monoclinic Li2MnGe3P4 (P2/m) | ML-r2SCAN+rVV10 and r2SCAN | hole-polaron binding energy E_b: 14.5 meV
CsNa2TcO4 (I-42m) | ML-r2SCAN | hole-polaron binding energy E_b: 252 meV
tetragonal ordered Sn0.25Ge0.5Si0.25 (I-42d) | ML-r2SCAN | hole-polaron binding energy E_b: 0.247 meV
triclinic NiSiO4 (P-1) | ML-r2SCAN | hole-polaron binding energy E_b: 207 meV
RbCoRhS3 (P21/m) | ML-r2SCAN | hole-polaron binding energy E_b: 44 meV
Li3MgFeSbO6 (P-4m2) | ML-r2SCAN | hole-polaron binding energy E_b: 416 meV
hexagonal Si3MoS8 (P-6m2) | ML-r2SCAN+rVV10 and r2SCAN | hole-polaron binding energy E_b: 14.7 meV
SrLi2SiSe3S (P21/m) | ML-r2SCAN+rVV10 and r2SCAN | hole-polaron binding energy E_b: 70 meV